ML estimates (not simulated directly):

crystal, symmetry, theory, ionic permittivity
AgAlP2O7, "P21, no. 4", ML-r2SCAN, 5.0
BaCa2Zr4Sc4O17, "Imm2, no. 44", ML-r2SCAN, 28.3
La2PoF4, "R-3m, no. 166", ML-r2SCAN, 11.8
Ti3Al2GeO10, "P2/c, no. 13", ML-r2SCAN+U and PBEsol+U, 20.5
La6YSc2As3O21, "R3, no. 146", ML-r2SCAN, 20.7
Ba5B4Te3Au3F19, "Pbcm, no. 57", ML-r2SCAN, 5.6
Ni2As3PH8O12, "P21/m, no. 11", ML-r2SCAN and r2SCAN+rVV10, 3.22
DyCaB3O7, Cmme, ML-r2SCAN, 8.1
Y3MgInS7, "P63, no. 173", ML-r2SCAN and HSE06, 10.2
KMnH7C7O5, "I41/a, no. 88", ML-r2SCAN, 2.09
Rb6MgO4, "P63mc, no. 186", ML-r2SCAN, 5.7
Na3WO4Cl, "P4/nmm, no. 129", ML-r2SCAN, 3.44
BaCu2GeSeS3, P3221, ML-r2SCAN, 3.60
Ca2MnHf2O7, "P-421m, no. 113", ML-r2SCAN+U and HSE06, 22.7
La9Y2In3Fe3Te21S3, P63, ML-r2SCAN and HSE06, 10.7
KHTeOF4, "P21, no. 4", ML-r2SCAN, 3.80